Note: every value here is a machine-learned estimate of the named method's result; none was calculated or measured. Some random noise has been added.

Evaluating the E_bind (neutral pair from neutral constituents, isolated defects minus complex) for the S(Ge)-As(Ge) associate in zinc-blende SiGe (#216, ordered alloy) with ML-DFT-HSE06 gives about 0.33 eV.
The pairing energy for neutral pair from neutral constituents (positive = bound) for a complex of iron on the germanium site and yttrium on the germanium site in zinc-blende SiGe (modeled as an ordered alloy), according to ML-DFT-HSE06, is 1.2 eV.
What does ML-DFT-HSE06 give for the complex binding energy (isolated defects minus complex) for neutral defects of the Co-N pair (Co_Si–N_Si) in Si (silicon)? 1.7 eV.
We report the ML-DFT-r2SCAN bulk-to-interface transfer energy (dopant energy at the best interface site minus that in the semiconductor) for the Cl_i defect where ScB12 meets Si (100) (remark: an idealized interface) as -4.3 eV.
For a single Pt interstitial at the buried interface of Os-covered Si (110) (remark: an idealized interface), ML-DFT-r2SCAN gives the segregation energy per atom (most stable interface position minus a position inside the semiconductor) as about -2.3 eV.
Modelling a Cr_i-Al_Si pair in zincblende Si0.5Ge0.5 (F-43m, long-range-ordered alloy) with ML-DFT-HSE06, one finds that the binding energy (positive if they attract) (between neutral defects) is 1.2 eV.
Using ML-r2SCAN+rVV10, we find that the interfacial work of separation for Tl (0001)/ζ-Fe2N-type Mo2C (110) with Cl at a dose of 4.2e14 cm^-2 between film and substrate (remark: this method has passed no lab check, and failed one on pairs that react) is 0.9 J m⁻².
Next is $\mathrm{Sb_{Se}}$-$\mathrm{Re_{W}}$ in 2H-tungsten(IV) selenide, where ML-DFT-HSE06 puts the E$_{b}$ (> 0 is attractive) for neutral pair from neutral constituents at 0.6 eV.
The ML-DFT-HSE06 functional places the binding energy Eb (positive means attraction) for neutral pair from neutral constituents for the aluminum-sodium pair (Al_Ge–Na_Ge) in germanium at 0.73 eV.
For the Fe–Na complex (Fe_i–Na_i) in diamond-cubic Ge (No. 227), the binding energy (neutral defects, isolated defects minus complex) expected from ML-DFT-HSE06 is 1.44 eV.
ML-r2SCAN+rVV10 work of adhesion (energy per area to part the interface into relaxed surfaces, leaving the impurity where the energy is lower) for the Bi (0001)/FeB-type TiSi (210) boundary decorated with O at a coverage of 1/2 ML (remark: this method has passed no lab check, and failed one on pairs that react): about 0.73 J m⁻².
For the pairing energy (energy released on pairing) for neutral pair from neutral constituents for Au on Ge's site next to Pt on Ge's site in zinc-blende SiGe (F-43m, an ordered alloy), the ML-DFT-HSE06 value is about 0.5 eV.
The ML-DFT-HSE06 functional places the Eb (neutral pair from neutral constituents, energy cost of separating the pair) for Ru on Si's site next to interstitial C in HfSiO4 (I41/amd) at 3.4 eV.
Applied to a complex of a rhenium substitutional and the carbon interstitial in Ge, ML-DFT-HSE06 gives the binding energy (positive if they attract) (between neutral defects) as about 2.7 eV.
We consider substitutional Bi next to substitutional W in Ge (germanium), for which the ML-DFT-HSE06 pair binding energy (neutral defects, positive = bound) is 0.7 eV.
As for diamond-cubic germanium containing the H_i defect attached to a vacant site bordered by three Bi in substitutional positions, the incremental binding energy (separate cluster and interstitial minus the combined complex, all neutral) with ML-DFT-HSE06 comes out at 1.5 eV.
Next is a complex of Cl replacing C and Br replacing C in 4H-SiC (P63mc), where ML-DFT-HSE06 puts the complex binding energy for neutral defects (isolated defects minus complex) at -0.1 eV.
The ML-DFT-HSE06 association energy (isolated defects minus complex) for neutral pair from neutral constituents for As on Ge's site next to interstitial N in rutile GeO2 (P42/mnm) is 2.02 eV.
